Machine-learning estimates, not calculations

Q: What does estimated r2SCAN+rVV10 give for Ag(100) (Fm-3m) on ScPt$_{3}$(111) (Pm-3m)?
A: The work of separation W$_{sep}$ is 2.77 J/m^2.

Q: What does estimated r2SCAN+rVV10 give for Ni$_{3}$B(010) (Pnma) on ZrRh$_{3}$(110) (Pm-3m)?
A: The work of separation W$_{sep}$ is 4.35 J/m^2.

Task: estimate the estimated r2SCAN+rVV10 result for TaN(10-10) (P-6m2) on Ar(100) (Fm-3m) (remark: this method failed a lab check: work of separation).
Answer: work of separation W$_{sep}$ 0.19 J/m^2

Q: What does estimated r2SCAN+rVV10 give for ScGe$_{2}$(010) (Cmcm) on Ti$_{2}$AlC(0001) (P6$_{3}$/mmc)?
A: The work of separation W$_{sep}$ is 4.77 J/m^2.